formula & space group & method & remark & result \\
\hline
amorphous Si60Pr40 oxide & - & ML-DFT-r2SCAN & a learned potential made the glass & estimated gap with tail states 4.6 eV \\
Ti(O2)F2 & Ama2 & ML-r2SCAN+U+rVV10 & - & shear modulus 27 GPa \\